Surrogate-model predictions

compound; theory; remark; work of separation [J/m²]
cubic AgBr(110) covered by hexagonal Be(0001); ML-predicted r2SCAN+rVV10; this method failed a lab check: work of separation; 1
thortveitite-type Y2Si2O7(111)–AgMg(110) interface; ML-predicted r2SCAN+rVV10; this method failed a lab check: a work of adhesion's change between two substrates; 1
orthorhombic BeSiN2(010) covered by cubic Mo3Si(110); ML-predicted r2SCAN+rVV10; this method failed a lab check: work of separation; 3
P-3m1 Ba3MgNb2O9(0001) on Cmc21 Ge2ON2(100); ML-predicted r2SCAN+rVV10; -; 1.3
Fm-3m LaSe(100) on R-3c IrF3(10-11); ML-predicted r2SCAN+rVV10; this method failed a lab check: work of separation; 3.8
B1 LiF(100) covered by cubic Fe(111); ML-predicted r2SCAN+rVV10; this method failed a lab check: work of separation; 0.4
monoclinic Nb2Se(100) covered by hexagonal BaAg5(11-21); ML-predicted r2SCAN+rVV10; -; 1.4
orthorhombic Sc2Se3(001) covered by tetragonal CuInS2(110); ML-predicted r2SCAN+rVV10; -; 1.2
C40-type TaSi2(11−21)–Pt(001) interface; ML-predicted r2SCAN+rVV10; this method has passed no lab check, and failed one on pairs that react; 4.8
cubic ScPdSb(100) covered by hexagonal Mo2GaC(10-10); ML-predicted r2SCAN+rVV10; this method failed a lab check: work of separation; 1.6
cubic CsCl(110) covered by B1 ThSe(100); ML-predicted r2SCAN+rVV10; this method failed a lab check: work of separation; 0.3
cubic NbO(100) covered by hexagonal Co(0001); ML-predicted r2SCAN+rVV10; -; 4.5